Properties predicted by machine learning for possibly hypothetical materials (not calculations):

Q: What does ML-DFT (r2SCAN) give for In2Ir9Nb (P4/mmm)?
A: The absorption of a small sphere in water (400 to 700 nm) is 8.85 μm²/μm³.

Task: estimate the ML-DFT (r2SCAN) result for Ge2InO8Sb (I-4m2).
Answer: estimated least direct gap 2.16 eV

Task: estimate the ML-DFT (r2SCAN) result for SrIn2O4 (R-3).
Answer: hole polaron mass 14.7 m_e

Q: What does ML-r²SCAN+U give for BaDy4O11Ti2 (C2/c)?
A: The volume is 13.2 Å³ per atom.